Machine-learning estimates, not calculations

monoclinic HfO2, nearest-neighbour configuration of a single In atom replacing Hf and Nb occupying one Hf site by estimated HSE06 => binding energy associated with In_Hf(-1) + Nb_Hf(+1) → In_Hf–Nb_Hf(0) 0.34 eV
SiC [P63mc], +2 state of mobile interstitial Ni, 4H by ML-r2SCAN => diffusion barrier 2.27 eV
germanium, In_Ge substitution paired with a Mn_i interstitial by ML-predicted HSE06 => binding energy of the pair in charge state 0 0.55 eV
wurtzite GaN, Y in place of one Ga atom next to a N_i interstitial by ML-estimated HSE06 (remark: shallow levels aren't counted) => energy of the +2/+1 transition below the conduction band bottom 2.74 eV
wurtzite AlN, Sc-on-Al substitution with Zr on the Al sublattice as its nearest neighbour by surrogate HSE06 (remark: shallow levels aren't counted) => ε(0/-1) above the valence band maximum 5.01 eV
rutile SnO2 [P42/mnm], one Cr atom in an interstitial position immediately neighbouring the Li_Sn substitutional defect by ML-estimated HSE06 => neutral binding energy 7.38 eV
c-silicon, complex of a Te substitutional and vanadium at an interstitial site by ML-estimated HSE06 hybrid DFT => Eb (Te_Si[+] + vanadiumᵢ[+] ⇌ (Te_Si–vanadiumᵢ)[2+], positive = bound) 0.34 eV
θ-Al2O3, one Li atom in place of a host Al atom adjacent to the Ga_Al substitutional defect by surrogate HSE06 => pair binding energy for a Fermi level at the conduction band's bottom -0.02 eV